# Output of a DFT surrogate for possibly hypothetical materials (not calculations)

formula & symmetry & functional & electron work function [eV] \\
\hline
(111)-oriented Mg8 Nb7 Pt16 Zn1 surface & Fm$\bar{3}$m & ML-r2SCAN & 4.33 \\